Estimates from a network trained on simulations for materials that may not exist.

Q: What does ML-r²SCAN+D3 give for amorphous As50S39Ge11 (remark: a learned potential made the glass)?
A: The formation energy is -0.04 eV/atom.

Q: What does ML-r²SCAN with HSE06 band edges give for a film of ScRh3 on zinc telluride (110) (remark: this method failed a lab check)?
A: The Schottky barrier Φn is 0.91 eV.

Q: What does ML-r²SCAN+rVV10 with HSE06 band edges give for a film of platinum diphosphide (100) on Cs2HgO2(001)?
A: The ΔEv (PtP2 relative to Cs2HgO2) is -0.46 eV.

Task: estimate the ML-r²SCAN+rVV10 result for Na3Tl5Te2O2F14 (space group P-1).
Answer: hole effective mass 9.7 m_0

Q: What does ML-r²SCAN with HSE06 band edges give for N on O's site in As2O5 (space group P41212) (remark: further charges may be stable)?
A: The ε(0/-) − Ev is 2.39 eV.

Task: estimate the ML-r²SCAN result for Zr4TaOs (space group No. 12).
Answer: elastic shear modulus 55 GPa

Task: estimate the ML-r²SCAN result for a-ZrO2 covered by crystalline MoZrC2 (remark: a learned potential made the glass; this method failed a lab check).
Answer: EWF 4.03 eV

Q: What does ML-r²SCAN with HSE06 band edges give for a film of IrGe on β-Ga2O3(001) (remark: this method failed a lab check)?
A: The Schottky barrier Φn is 0.87 eV.

Q: What does ML-r²SCAN+rVV10 give for bismuth(0001) deposited on N-terminated ε-Fe2N-structured ditantalum nitride (0001) (remark: this method failed a lab check)?
A: The reversible work per unit area to separate the interface into two free surfaces is 0.50 J m⁻².

Task: estimate the ML-HSE06 result for AlBO3 (space group No. 119).
Answer: optical permittivity ε_opt 2.99

Q: What does ML-r²SCAN with HSE06 band edges give for a film of Ti3Ir on silicon(111), with P segregation (remark: this method failed a lab check)?
A: The Schottky barrier Φn is 0.35 eV.

Task: estimate the ML-r²SCAN with HSE06 band edges result for a C-on-H antisite defect in C16H13ClO2 (space group No. 4) (remark: further charges may be stable).
Answer: ε(+/0) − Ev 1.17 eV